compound & space group & case & functional & remark & result \\
\hline
N$_2$O$_3$Ti$_3$(021) surface & Cmcm & - & ML-r2SCAN & - & ionization energy 6.3 eV \\
ordered Mg$_{0.5}$Cd$_{0.5}$Cr$_2$O$_7$ & P$\bar{1}$ & O$_{i}$ defect, at the defect's most favorable μ limit & ML-r2SCAN with HSE06 band edges & further charges may be stable & defect formation energy E^f for a mid-gap Fermi level 2.1 eV \\
V$_2$AlC/ZnO (10$\bar{1}$0) contact & - & - & ML-r2SCAN with HSE06 band edges & this method failed a lab check & electron Schottky barrier -0.2 eV \\
ClF$_2$GeRb & P2$_1$/m & - & ML-r2SCAN & without LO-TO splitting & highest optical phonon frequency at Γ 524 cm-1 \\
IrRu$_2$(10$\bar{1}$1) surface & P6$_3$/mmc & - & ML-BEEF-vdW, on RPBE's structures & - & H adsorption energy (BEEF-vdW) -0.5 eV \\
As$_2$PtSi$_3$ & P1 & Rh$_{As}$ defect & ML-r2SCAN with HSE06 band edges & further charges may be stable & acceptor ionization energy (−/0) 0.5 eV \\
BePd/Si (111) contact, with segregated Bi & - & - & ML-r2SCAN & - & interface energy 0.7 J m⁻² \\
ordered Rb$_{0.5}$Na$_{0.5}$AuO(101) surface & Pm & - & ML-r2SCAN & - & surface formation energy 0.4 J m⁻² \\
Ge$_2$MgZr$_7$ & I4/mmm & - & ML-r2SCAN & - & predicted bandgap 0.0 eV \\
a-Se$_{0.81}$As$_{0.13}$Si$_{0.06}$ & - & - & ML-r2SCAN+D3 & a learned potential made the glass & formation energy 0.0 eV/atom \\
Im-3m Nb(100) on Pna21 ZnSiN2(010) & - & - & ML-r2SCAN+rVV10 with HSE06 band edges & this method failed a lab check & electron Schottky barrier 2.1 eV \\
TaFeRuIn & F-43m & - & ML-r2SCAN & - & high-frequency dielectric constant 29 \\
amorphous H61C19Si12O8 at 2.309 g/cm³ & - & - & ML-r2SCAN+rVV10 & a learned potential made the glass & formation energy -0.4 eV/atom \\
Ba2PtAuZn6 & Fm-3m & (111) surface & ML-r2SCAN+rVV10 & - & work function φ 3.0 eV \\
Na2CrH5 & Pa-3 & - & ML-r2SCAN & - & average electron effective mass 1.3 m_e \\
BiGeO$_4$Rb & Cmc2$_1$ & - & ML-r2SCAN+rVV10 & - & average electron effective mass 0.9 m_e \\
a-Te$_{0.57}$Ge$_{0.38}$Ga$_{0.05}$ & - & - & an ML model of a learned potential & - & density 5.4 g/cc \\
ordered SnSe$_{1.2}$S$_{0.8}$ & P1 & - & ML-r2SCAN+rVV10 & - & direction-averaged phonon thermal conductivity of the isotopically pure crystal at 300 K from the Boltzmann transport equation with r2SCAN 2.9 W m-1 K-1 \\
Br$_2$O$_6$Sr & Pa$\bar{3}$ & - & ML-r2SCAN & - & r2SCAN electronic dielectric constant 2.9 \\
ErPd5Ge & P4/mmm & - & ML-r2SCAN & - & E$_{form}$ -0.8 eV/atom \\
C$_{18}$H$_{10}$N$_4$ & C2/c & - & ML-r2SCAN+rVV10 & - & average electron effective mass 4 m_e \\
As$_3$N & R$\bar{3}$m & V$_{N}$ (q = 0) defect, in the nitrogen-rich limit & ML-PBEsol & - & E$_f$ 0.7 eV \\
K2VAg3TeS7 & R3m & - & ML-r2SCAN and r2SCAN+rVV10 & - & high-frequency dielectric constant 5.8 \\
CdCl$_2$ (0001) [R$\bar{3}$m]/InP (111)B [F$\bar{4}$3m] interface & - & - & ML-r2SCAN+rVV10 with HSE06 band edges & - & band offset VBM(CdCl$_2$) − VBM(InP) -4.0 eV \\
RaMn2Am2O7 & I4/mmm & - & ML-r2SCAN+U & - & E$_{form}$ -2.7 eV/atom \\
Fe$_7$MoNa$_7$O$_{17}$ & R3m & - & ML-HSE06 with spin-orbit coupling where it matters, over all directions & - & average electron effective mass 2.7 m_e \\
FLaTe(10$\bar{1}$0) surface & P6$_3$/mmc & - & ML-r2SCAN+rVV10 & - & ionization energy 4.8 eV \\
BaO$_{11}$V$_6$ & P6$_3$/mmc & - & ML-r2SCAN & - & E$_{form}$ -2.7 eV/atom \\
YRuZn & Imma & - & ML-r2SCAN & - & compression modulus 122 GPa \\
GeIr$_2$Zn$_2$ & Immm & V$_{Zn}$ (q = 0) defect, in the zinc-rich limit & ML-r2SCAN & - & E$_f$ 1.2 eV \\
Hf$_6$Zn$_{23}$(100) surface & Fm$\bar{3}$m & - & ML-RPBE & - & ΔE$_{ads}$(OH) at the RPBE level -1.8 eV \\
A15 W & - & isolated Zn impurity & ML-r2SCAN & - & solution energy relative to the elemental solute 1.0 eV \\